crystal; symmetry; system; theory; remark; result
Ga4LaO12Sm3; Pm; -; ML-r2SCAN; 4f levels left out; predicted Eg 4.68 eV
1L-WS2 in contact with NiSi2(110); -; -; ML-r2SCAN+rVV10 with HSE06 band edges; this method failed a lab check; electron barrier height 1.01 eV
cubic Nb(110) on cubic NdN(100); -; -; ML-r2SCAN+rVV10 with HSE06 band edges; "this method failed a lab check; 4f levels left out"; electron barrier height -0.46 eV
BaOSeZn; Cmcm; at 300 K; ML-r2SCAN; -; κL (isotopically pure) 2.24 W m-1 K-1
Al12La2Pd7; P-6; -; ML-r2SCAN; -; enthalpy of formation -0.80 eV/atom
C6H8F2N2O2Zn; Pc; -; ML-r2SCAN+rVV10; -; mh 5.6 m_0
non-crystalline Y0.39Al0.38Hf0.23O1.615; -; -; ML-r2SCAN; a learned potential made the glass; static dielectric constant 15.3
Ca2Cu5Pd4; Fmmm; -; ML-r2SCAN; -; enthalpy of formation -0.33 eV/atom
CuGa2SbTe2; P-1; -; ML-r2SCAN+rVV10; -; conduction-band effective mass 0.161 m_0
Mg8Cu3IrRh3; P212121; Cu and Rh on each other's sites, charge: 0; ML-r2SCAN; -; formation energy of a close antisite pair -0.12 eV
non-crystalline Sc19Se33Si48; -; -; ML-r2SCAN+rVV10; a learned potential made the glass; mass density ρm 3.45 g cm⁻³
Bi3NdSe6; P2_1/m; Nd vacancy (V_Nd) diffusion, ion charge: 3, path: the easiest; ML-r2SCAN+rVV10 on a learned potential's paths; -; diffusion energy barrier 1.76 eV
β-hafnium; -; dilute Ba impurity; ML-r2SCAN; -; impurity solution energy relative to its pure element 2.86 eV
O12Tm6U(0001) slab; R-3; -; ML-r2SCAN; 4f levels left out; ionisation energy 6.12 eV
Au (gold); Fm-3m; dilute Cr impurity; ML-r2SCAN; -; impurity solution energy relative to its pure element -0.25 eV
In0.625Ga0.375As/In0.75Al0.25As0.5P0.5 on In0.625Al0.375As(001); -; -; ML-HSE06 with spin–orbit coupling; this method failed a lab check; hole barrier from In0.625Ga0.375As into In0.75Al0.25As0.5P0.5 0.31 eV